These calculated values have been blurred a little, so none is exact.

Note that the approximate r2SCAN minimum energy found with respect to the nearest pair for charge -1 and defect–defect distance 3.73 Å for the C$_\text{N}$-In$_\text{Ga}$ associate in α-gallium nitride is -0.08 eV.
What does approximate r2SCAN give for the unrelaxed work of adhesion of crystalline Ta3ScN4 on amorphous HfSiO4 with 4.5 O/nm² between them (remark: a learned potential made the glass)? 3.0 J/m2.
Note that the approximate HSE06 metastable (+2/+1) charge transition level below the CBM for the Va$_\text{N}$-H$_\text{i}$ associate in disilicon dinitride oxide (Cmc2$_{1}$) (remark: v_N–H_i can rearrange into a lower defect) is about 4.0 eV.
Density functional theory with approximate r2SCAN puts the (+1/0) charge transition level above the VBM for the P$_\text{Si}$-Va$_\text{Ge}$ associate in zinc-blende SiGe (compositionally ordered alloy) (remark: P_Si–v_Ge(+1) can rearrange into a lower defect; P_Si–v_Ge(0) can rearrange into a lower defect; at or just beyond a band edge in HSE06) at -0.43 eV.
In the approximate PBE0 description of the C$_\text{O}$-Zn$_\text{Ga}$ associate in monoclinic gallium oxide (remark: the host may rearrange around C_O–Zn_Ga(+5); C_O–Zn_Ga(+5) may not be converged), the E$_{b}$ for C$_\text{O}^{+4}$ + Zn$_\text{Ga}^{+1}$ → (C$_\text{O}$-Zn$_\text{Ga}$)$^{+5}$ (positive = bound) is 4.26 eV.
Question: For the copper interstitial defect at the interface formed by Si$_{0.5}$Ge$_{0.5}$ on the (111) face of silicon (1.95×10¹⁴/cm²) (remark: another sort of site lies lower; the alloy is an ordered stand-in), what is the ΔE$_{seg}$ (bulk Si → interface) in approximate r2SCAN? Answer: about -0.01 eV.
The approximate HSE06 result for the E$_{b}$ for neutral defects (positive = bound) of N on Ge's site next to Sn on Ge's site in diamond-cubic Ge (Fd-3m) is 0.48 eV.
Question: For the N$_\text{O}$-Va$_\text{O}$ associate in rutile germanium dioxide, what is the minimum energy found with respect to the nearest pair for charge +1 and defect–defect distance 3.76 Å in approximate r2SCAN? Answer: 0.5 eV.
